Neural-network predictions for possibly hypothetical materials (not calculations)

With ML-r²SCAN+rVV10, we obtain for orthorhombic SnTlAu [#33] an estimated E_gap of 0.0 eV.
With ML-r2SCAN meta-GGA, we obtain for glassy Pt26As29P45 (at.%) (remark: a learned potential made the glass) a static k value of 17.